Surrogate-model predictions for possibly hypothetical materials (not simulated directly)

Formula; Method; Remark; Interfacial cleavage energy [J m⁻²]
CuPd(110)/Ta₂Si(112); ML-r2SCAN+rVV10; this method failed a lab check; 4.1
NiAl(110) on TaB(101) (CrB structure); ML-r2SCAN+rVV10; this method failed a lab check; 3.6